- Sb20Te57S23 glass (at.%): ML-r2SCAN+rVV10 (remark: a learned potential made the glass) formation energy 0.00 eV/atom
- amorphous Sn65Ti19Ag16 oxide: ML-r2SCAN+rVV10 (remark: a learned potential made the glass) formation energy -1.95 eV/atom
- monolayer PtSe2 on PtTe: ML-r2SCAN+rVV10 unrelaxed W_sep 0.35 J/m²
- stack with a mixed oxide of ytterbium (75%) and gallium (25%) between amorphous SiO2 and amorphous HfO2: ML-DFT-r2SCAN (remark: a learned potential made the glass; this method failed a lab check; the HfO2 is largely crystalline) ΔV_th -0.182 V
- Ba2PdSi2O7 [C2/c]: ML-DFT-r2SCAN m_h* 7.2 m₀
- stack with a mixed oxide of lutetium (75%) and tantalum (25%) between amorphous SiO2 and amorphous HfO2: ML-DFT-r2SCAN (remark: a learned potential made the glass; this method failed a lab check; the HfO2 is largely crystalline) ΔV_th -0.140 V
- single-layer PtSe2/Sb(0001) interface: ML-r2SCAN+rVV10 unrelaxed W_sep 0.27 J/m²
- zinc platinum vanadium oxide ZnPtV2O8 [C2/m]: ML-r2SCAN and HSE06 static relative permittivity 10.5